Properties predicted by machine learning for possibly hypothetical materials

* ScSi on top of ZnO(101̄0): ML-r2SCAN meta-GGA interfacial energy -3.1 J/m2
* AgMg(110) in contact with Mg-terminated KMgF₃(001): ML-r²SCAN+rVV10 (remark: this method failed a lab check) ideal work of separation (W_sep) 0.5 J/m2
* SrBe2(PO4)2 (space group P21/c): ML-r2SCAN meta-GGA hole effective mass 12 m0
* amorphous Si41H35Ti18C6 at 2.279 g/cm³: ML-r²SCAN+rVV10 (remark: a learned potential made the glass) energy of formation ΔE_f 0.0 eV per atom